Estimates for ideal, clean interfaces

According to estimated r²SCAN+rVV10, MnSb(10-11) (P63/mmc)/PtSn2(111) (Fm-3m) has a work of separation of 1.36 J/m^2.
At the estimated r²SCAN+rVV10 level, YAg(111) (Pm-3m)/SiO2(101) (I-42d) (remark: this method failed a lab check: work of separation) shows a work of separation of 2.82 J/m^2.
According to estimated r²SCAN+rVV10, Mo2N(001) (I41/amd)/Cu3Al(021) (Pmmn) has a work of separation of 2.78 J/m^2.
According to estimated r²SCAN+rVV10, NdCd(100) (Pm-3m)/ScAl3(100) (Pm-3m) has a work of separation of 2.17 J/m^2.
At the estimated r²SCAN+rVV10 level, BaZnOS(001) (Cmcm)/Th3N4(0001) (R-3m) shows a work of separation of 0.74 J/m^2.
At the estimated r²SCAN+rVV10 level, P-3m1 Ni2In3(01-11) on Pm-3m Sc3InN(100) shows a work of separation of 2.71 J/m^2.
According to estimated r²SCAN+rVV10, Ti(0001) (P63/mmc)/Ta3S2(010) (Aem2) has a work of separation of 2.6 J/m^2.
According to estimated r²SCAN+rVV10, Nb3S4(10-10) (P63/m)/Ir(110) (Fm-3m) has a work of separation of 2.98 J/m^2.
According to estimated r²SCAN+rVV10, Fd-3m ZrMo2(111) on R-3m Bi(0001) has a work of separation of 2.23 J/m^2.
According to estimated r²SCAN+rVV10, Fm-3m TaN(100) on R-3c IrF3(01-12) (remark: this method failed a lab check: work of separation) has a work of separation of 2.57 J/m^2.
At the estimated r²SCAN+rVV10 level, AlP(100) (F-43m)/Ba2MgWO6(100) (Fm-3m) shows a work of separation of 1.92 J/m^2.
At the estimated r²SCAN+rVV10 level, I4/m CsAgO(101) on Fddd Ag2SO4(001) shows a work of separation of 0.52 J/m^2.
According to estimated r²SCAN+rVV10, ZrTe3(001) (P21/m)/Mo2N(001) (I41/amd) has a work of separation of 1.59 J/m^2.
According to estimated r²SCAN+rVV10, V(110) on Sr-ended SrMoO3(001) (cubic perovskite structure) (remark: this method has passed no lab check, and failed one on pairs that react) has a work of separation of 1.79 J/m^2.
According to estimated r²SCAN+rVV10, P63/mmc Pm(0001) on Fm-3m KF(100) (remark: this method failed a lab check: work of separation) has a work of separation of 0.44 J/m^2.
At the estimated r²SCAN+rVV10 level, F-43m ZnSe(110) on P-4m2 InGaAs2(112) [zincblende (110)] shows a work of separation of 1.23 J/m^2.
At the estimated r²SCAN+rVV10 level, HfS2(0001) (P-3m1)/BaF2(110) (Fm-3m) shows a work of separation of 0.25 J/m^2.
According to estimated r²SCAN+rVV10, Re(10-11) (P63/mmc)/Pd7Se4(010) (P21212) has a work of separation of 3.64 J/m^2.
According to estimated r²SCAN+rVV10, SrHg(100) (Pm-3m)/Mo2N(101) (I41/amd) has a work of separation of 2.64 J/m^2.
At the estimated r²SCAN+rVV10 level, TaSb2(20-1) (C2/m)/MoO2(10-1) (P21/c) shows a work of separation of 0.88 J/m^2.
According to estimated r²SCAN+rVV10, SrZrO3(100) (Pm-3m)/CoCr2O4(100) (Fd-3m) has a work of separation of 2.18 J/m^2.
At the estimated r²SCAN+rVV10 level, C-terminated W2C(110) with a Hf(0001) overlayer (remark: this method has passed no lab check, and failed one on pairs that react) shows a work of separation of 4.79 J/m^2.
According to estimated r²SCAN+rVV10, ZrRu(100) (Pm-3m)/Ru(0001) (P63/mmc) has a work of separation of 4.66 J/m^2.
At the estimated r²SCAN+rVV10 level, I4/m Nb21S8(110) on P6/mmm YCu5(10-10) shows a work of separation of 3.41 J/m^2.
At the estimated r²SCAN+rVV10 level, P21/c Ba3P14(010) on Pnma SrZnO2(101) shows a work of separation of 0.67 J/m^2.
At the estimated r²SCAN+rVV10 level, K2PtCl6(110) (Fm-3m)/Cu3NbSe4(110) (P-43m) shows a work of separation of 0.36 J/m^2.
According to estimated r²SCAN+rVV10, P-3m1 TiS2(0001) on R-3 ZnGeO3(0001) has a work of separation of 0.47 J/m^2.
At the estimated r²SCAN+rVV10 level, MgAg(110) (Pm-3m)/Sn(101) (I41/amd) shows a work of separation of 1.44 J/m^2.
According to estimated r²SCAN+rVV10, P63/m Nb3Se4(10-10) on R-3 Mo3Te4(01-12) has a work of separation of 1.15 J/m^2.
According to estimated r²SCAN+rVV10, BaPd(010) (Cmcm)/GeO2(100) (P42/mnm) (remark: this method failed a lab check: work of separation) has a work of separation of 1.15 J/m^2.
At the estimated r²SCAN+rVV10 level, P213 RhSi(110) on I4/mmm NbGa3(001) shows a work of separation of 2.86 J/m^2.
At the estimated r²SCAN+rVV10 level, Li(110) (Im-3m)/ScNbO4(110) (P2/c) (remark: this method failed a lab check: work of separation) shows a work of separation of 1.62 J/m^2.